Predictions of a model fitted to DFT for possibly hypothetical materials (not calculations):

[ML-r2SCAN+rVV10] amorphous SiO2-In2O3-Ga2O3 (29.4 mol% In2O3 and 10.5 mol% Ga2O3, balance SiO2) (remark: a learned potential made the glass): material density = 4.59 g/cc